Output of a DFT surrogate for materials that may not exist (not simulated directly)

ML-r²SCAN run on TaVNP (P-6m2) finished: plasma frequency = 1.6 eV
ML-r²SCAN run on Rh3PdGe2 (Pmc21) finished: plasma frequency = 2.7 eV
ML-r²SCAN run on Er12Zn4In3Ag (P4/mmm) finished: plasma frequency = 2.1 eV
ML-r2SCAN+rVV10 run on FeIrBi6 (C2/m) finished: plasma frequency = 1.3 eV